{"compound": "ZrMnRuIr", "space_group": "F-43m", "method": "ML-r2SCAN", "ħω_p [eV]": 3.96}